amorphous SiO2/HfO2 with a mixed-oxide dipole layer (75% Pb, 25% Sr) was studied in ML-r2SCAN meta-GGA (remark: a learned potential made the glass; this method failed a lab check; the HfO2 is largely crystalline), where its ΔVt equals -1.012 V.

Within ML-r2SCAN meta-GGA, amorphous SiO2/HfO2 with a mixed-oxide dipole layer (50% Ra, 50% Y) (remark: a learned potential made the glass; this method failed a lab check; the HfO2 is largely crystalline) is found to have a ΔVt of -0.802 V.